Values estimated by a neural network (not simulated directly):

At the ML-r²SCAN+rVV10 level, Cs3CoO3 [Cmcm] shows a ρ of 5.08 g/cc.